Surrogate-model predictions (not simulated directly):

* a-(SnO₂)₀.₅₁₉(ZnO)₀.₄(Ga₂O₃)₀.₀₈₁: ML-DFT (r2SCAN) (remark: a learned potential made the glass) static dielectric constant 14
* Bi(IO3)(SeO4) (P21/c): ML-r2SCAN+rVV10 (remark: without LO-TO splitting) ω_max(Γ) 931 cm-1
* Tb₃Pr₃Th₂Mg₄O₄ (No. 99): ML-DFT (r2SCAN) compression modulus 71 GPa
* Cr₃₁Bi₄₈ (No. 162): ML-DFT (r2SCAN) G-modulus 23 GPa
* Zr₅Cu₄ (No. 193): ML-DFT (PBEsol) G-modulus 35 GPa
* Ca₂YPd₃ (No. 65), (010) face: ML-DFT (r2SCAN) work function 2.8 eV
* CuBiP₂Se₆ (No. 148): ML-HSE06, on the structure from r2SCAN+rVV10 electronic contribution to the relative permittivity at the HSE06 level 9
* Ho₆MgFeGe₆Ru₃Pt₆ (No. 28): ML-DFT (r2SCAN) compression modulus 137 GPa
* ZrO₂ (No. 29), F_{O}: an ML model of the study of a defect (r2SCAN, against HSE06's band edges) (remark: further charges may be stable) defect formation energy E_f (EF at midgap, most favorable chemical potentials) -1.6 eV
* a-(Ta₂O₅)₀.₂₉(MgO)₀.₄(ZrO₂)₀.₁₈₁(SiO₂)₀.₁₂₉: ML-r2SCAN+rVV10 (remark: a learned potential made the glass) E-modulus 106 GPa
* a-(La₂O₃)₀.₃₅₂(Nb₂O₅)₀.₂₄₈(ZrO₂)₀.₃₃₆(HfO₂)₀.₀₆₄: ML-r2SCAN+rVV10 (remark: a learned potential made the glass) density 5.8 g/cm³
* Ca₂Rh₃ZnGa₄ (No. 115): ML-DFT (r2SCAN) G-modulus 22 GPa
* Li₂Ca₂CuH₂Br₆ (No. 129): ML-r2SCAN and HSE06 ε∞ 3.5
* GaAs0.5625P0.4375/Al0.8125Ga0.1875As0.125P0.875 on GaAs(001): ML-HSE06+SOC (remark: this method failed a lab check) conduction-band edge of Al₀.₈₁₂₅Ga₀.₁₈₇₅As₀.₁₂₅P₀.₈₇₅ above that of GaAs₀.₅₆₂₅P₀.₄₃₇₅ -0.4 eV
* V4Mn (I4/mmm): ML-DFT (r2SCAN) compression modulus 141 GPa
* RbK3H4 (C2/c): ML-DFT (r2SCAN) hole eff. mass 3.2 m0
* MgScRhO₄ (No. 19): ML-hybrid DFT (HSE06) ε∞ 4.5
* palladium diselenide monolayer contacted by vanadium nitride (100): ML-r2SCAN+rVV10 unrelaxed work of adhesion 0.9 J/m²
* C₁₇H₂₀F₂Al₄O₃S (No. 1): ML-r2SCAN+rVV10 me* 6 m0
* PtSi₂O₆ (No. 2): ML-DFT (r2SCAN) (remark: without LO-TO splitting) ω_max(Γ) 1092 cm-1
* Ba2CoF4 (P21/c): ML-r2SCAN+U hole eff. mass 15 m0
* Mg14ZnPd (Amm2): ML-DFT (r2SCAN) compression modulus 45 GPa
* Ba₂BNbO₆ (No. 119), V_{O}: ML-r2SCAN with HSE06 band edges (remark: further charges may be stable) (0/+) donor level above the valence band 3.8 eV
* La₂BeO₄ (No. 14), T/K = 300: ML-DFT (r2SCAN) phonon thermal conductivity of the isotopically pure crystal 2.4 W m⁻¹ K⁻¹
* BaInSb (No. 187): ML-PBEsol+SOC room-temperature resistivity 75 μΩ-cm
* LiCa₂ReN₄ (No. 11): ML-DFT (r2SCAN) E_form -1.0 eV/atom
* a-(HfO₂)₀.₈₆(ZrO₂)₀.₀₉(SiO₂)₀.₀₅: ML-r2SCAN+rVV10 (remark: a learned potential made the glass) density 8.8 g/cm³
* a-(SiO₂)₀.₈₃(TiO₂)₀.₁₇: ML-DFT (r2SCAN) (remark: a learned potential made the glass) per-atom formation energy -2.9 eV/atom
* a-(Ga₂O₃)₀.₅₃₈(TiO₂)₀.₄₆₂: an ML model of a learned potential density 4.3 g/cm³
* NaP (No. 19), Si_{P}: ML-r2SCAN with HSE06 band edges (remark: further charges may be stable) acceptor ionization energy (-/0) 0.6 eV
* a-Ta₀.₄₄Ba₀.₄₁Sr₀.₀₉Ti₀.₀₆O₁.₀₂₈N₀.₄₆₂: ML-DFT (r2SCAN) (remark: a learned potential made the glass) predicted gap with tail states 2.8 eV
* NaPbPt6O8 (Pm-3): ML-hybrid DFT (HSE06) predicted band-gap energy 0.0 eV